ML estimates for materials that may not exist:

ML-HSE06 with spin–orbit coupling gives the In₀.₅Ga₀.₅As₀.₆₂₅Sb₀.₃₇₅/AlAs₀.₁₈₇₅Sb₀.₈₁₂₅ heterojunction grown on InP(001) (remark: this method failed a lab check) a hole barrier from the first layer into the second of 0.18 eV.

ML-HSE06 with spin–orbit coupling predicts that In0.25Al0.75N/Al0.5625Ga0.4375N on GaN(0001) (remark: this method failed a lab check) has a hole barrier from the first layer into the second of 0.17 eV.

ML-HSE06 with spin–orbit coupling predicts that the Si₀.₄₃₇₅Ge₀.₅₆₂₅/In₀.₀₆₂₅Al₀.₉₃₇₅As₀.₁₂₅P₀.₈₇₅ heterojunction grown on Si(001) (remark: this method failed a lab check) has a hole barrier from the first layer into the second of 1.16 eV.

ML-HSE06 with spin–orbit coupling gives the GaAs₀.₅P₀.₅/In₀.₉₃₇₅Ga₀.₀₆₂₅As₀.₅₆₂₅P₀.₄₃₇₅ heterojunction grown on InP(001) (remark: this method failed a lab check) a hole barrier from the first layer into the second of 0.16 eV.